AlP$_{0.3125}$As$_{0.6875}$/AlP$_{0.125}$As$_{0.875}$ interface grown on GaAs(001); ML-HSE06 + spin-orbit coupling (remark: this method failed a lab check); valence-band offset (AlAs$_{0.6875}$P$_{0.3125}$ minus AlAs$_{0.875}$P$_{0.125}$) -0.1 eV
Ga$_{0.875}$In$_{0.125}$Sb/Al$_{0.3125}$In$_{0.6875}$As interface grown on InP(001); ML-HSE06 + spin-orbit coupling (remark: this method failed a lab check); valence-band offset (In$_{0.125}$Ga$_{0.875}$Sb minus In$_{0.6875}$Al$_{0.3125}$As) 1.0 eV